Surrogate-model predictions

zinc-blende SiGe (space group F-43m), P on Ge's site next to Re on Si's site, an ordered alloy | ML-estimated HSE06 hybrid DFT | binding energy (positive if they attract) (P_Ge(+1) + Re_Si(+1) → P_Ge–Re_Si(+2)) -0.09 eV